Approximate values from a learned model for materials that may not exist.

We ran ML-r2SCAN meta-GGA on Mn25Ga6Si9B5 (P63/mcm) and found that its estimated VBM–CBM gap is 0.0 eV.
We ran ML-HSE06 hybrid DFT on CaMgAsH (P3m1) and found that its estimated VBM–CBM gap is 2.4 eV.
We ran ML-r2SCAN+rVV10 with HSE06 band edges on CoAl(110) on Li2SiO3(100) (lithium metasilicate structure) and found that its n-SBH is 3.4 eV.
When BaY2F8 (C2/m) is calculated with ML-DD-r2SCANH with spin-orbit coupling, the estimated VBM–CBM gap is 11.3 eV.
When the ZrRuZnSn (112) surface (F-43m) (from the bulk band edges) is calculated with ML-r2SCAN meta-GGA, the ionization potential (IP) is 4.3 eV.
We ran ML-r2SCAN meta-GGA on a FeW/a-ZrO2 gate stack (remark: a learned potential made the glass; this method failed a lab check) and found that its gate electrode EWF is 4.2 eV.
When SrGa2Al3TaO11 (P63mc) is calculated with ML-HSE06 hybrid DFT, the estimated VBM–CBM gap is 5.4 eV.
When NaSn4Cl9 (I4_1/a) (at 300 kelvin) is calculated with ML-r2SCAN+U+rVV10, the lattice thermal conductivity κl in the absence of isotopic disorder is 0.4 W/m-K.
When the La3Al2Si2 (114) surface (Immm) is calculated with ML-RPBE, the NH2 adsorption energy (RPBE) is -1.0 eV.
We ran ML-HSE06 hybrid DFT on Na2ScInBr6 (R3) and found that its estimated VBM–CBM gap is 3.2 eV.
When the Mo (100)–1L WSSe (Se side down) interface is calculated with ML-r2SCAN+rVV10, the unrelaxed work of separation W_sep is 1.5 J m-2.
We ran ML-r2SCAN+rVV10 on C8H7N3O (P2_1/c) and found that its estimated VBM–CBM gap is 3.0 eV.
We ran ML-r2SCAN+rVV10 on amorphous Te27In6Se67 (remark: a learned potential made the glass) and found that its energy of formation ΔEf is 0.0 eV atom⁻¹.
We ran ML-r2SCAN meta-GGA on a neutral Ti monovacancy (VTi) in MoTi3 (Pmmn) (titanium chemical potential at its upper limit) and found that its defect formation energy is 2.5 eV.
We ran ML-HSE06 hybrid DFT on Lu4Be3O9 (Pnn2) and found that its electronic dielectric constant is 3.4.
When the RbAgS4 (001) surface (P2_12_12_1) is calculated with ML-r2SCAN+rVV10, the ionization potential (IP) is 4.3 eV.